Surrogate-model predictions for real and hypothetical materials:

NaPaS4Tl2 (space group P2/m, monoclinic) | ML-r²SCAN+rVV10 | ΔE_f -1.27 eV atom⁻¹